Properties predicted by machine learning for materials that may not exist (not calculations)

[ML-r2SCAN] cobalt-aluminum-iron-carbon amorphous alloy (53 at.% Co, 22 at.% Al, 19 at.% Fe and 6 at.% C) (remark: a learned potential made the glass; the modulus is about 15% above a fully relaxed glass's): Young modulus = 155 GPa
[ML-r2SCAN+rVV10] a-Ta-Ti-O (cation ratio Ta:Ti = 68:32) (remark: a learned potential made the glass): Young modulus = 97 GPa
[ML-r2SCAN+rVV10] amorphous Al38Nb34Ni28 oxide (remark: a learned potential made the glass): Young modulus = 108 GPa
[ML-r2SCAN+rVV10] amorphous phosphorus-selenium-sulfur (48 at.% P, 39 at.% Se and 13 at.% S) (remark: a learned potential made the glass): Young modulus = 15.4 GPa
[ML-r2SCAN+rVV10] a-SiN0.695 (2.899 g/cc) (remark: a learned potential made the glass): Young modulus = 208 GPa
[ML-r2SCAN+rVV10] a-Ge-Mg-Nb-O (cation ratio Ge:Mg:Nb = 65:29:6) (remark: a learned potential made the glass): Young modulus = 78 GPa
[ML-r2SCAN+rVV10] a-HZO (Zr:Hf = 60:40) (remark: a learned potential made the glass): Young modulus = 144 GPa
[ML-r2SCAN+rVV10] amorphous germanium-antimony-tellurium (19 at.% Ge, 7 at.% Sb and 74 at.% Te) (remark: a learned potential made the glass): Young modulus = 20.1 GPa
[ML-r2SCAN+rVV10] a-C:H (34 at.% H, 1.991 g/cc) (remark: a learned potential made the glass): Young modulus = 171 GPa
[ML-r2SCAN+rVV10] a-Si0.847N0.153:H (2 at.% H, 2.418 g/cc) (remark: a learned potential made the glass): Young modulus = 128 GPa
[ML-r2SCAN+rVV10] a-Al-Zr-La-O (cation ratio Al:Zr:La = 35:35:30) (remark: a learned potential made the glass): Young modulus = 112 GPa
[ML-r2SCAN+rVV10] amorphous Hf29Si24Ti24La23 oxide (remark: a learned potential made the glass): Young modulus = 99 GPa
[ML-r2SCAN] amorphous Co32Ni23P37Nb8 (remark: a learned potential made the glass; the modulus is about 15% above a fully relaxed glass's): Young modulus = 157 GPa
[ML-r2SCAN+rVV10] a-(Zr0.64Hf0.24Ti0.12)O2 (remark: a learned potential made the glass): Young modulus = 141 GPa
[ML-r2SCAN+rVV10] amorphous tin-germanium-selenium (16 at.% Sn, 40 at.% Ge and 44 at.% Se) (remark: a learned potential made the glass): Young modulus = 34.2 GPa
[ML-r2SCAN+rVV10] a-Al-In-Ga-Sn-O (cation ratio Al:In:Ga:Sn = 45:36:11:8) (remark: a learned potential made the glass): Young modulus = 126 GPa